Estimates, from a fitted model

For each compound: ML-estimated C_44 [GPa]; ML-estimated T_m [kelvins]; ML-estimated bulk modulus K [GPa]
GeC 178 2030 198
NbAl2 93 1995 141
V2InNi2 80 1389 154
EuTi0.96Nb0.04O3 108 2189 186
Ta2Mo2S11 18.3 1130 27.4
hexagonal Zn0.99Mg0.01O (P63mc, hexagonal) 40.2 2123 141
TmGe5Co 40.6 1136 100
cubic ZnPO (Im-3m, cubic) 42.4 1282 88
DySnHgAs3 24.9 1108 65
Mo3Sb4.8Te2.2 74 1459 105
As5FeO12Sr2 17.8 1089 46.1
P0.19W0.81 122 2488 314
tetragonal Sr3Ag2Mn2O5C2 (I4/mmm, tetragonal) 44.3 1437 82
SiGeP2O9 47.1 1150 48.8
La0.6Dy0.4 17.4 1269 32.7
LiBrO3 18.0 567 30.4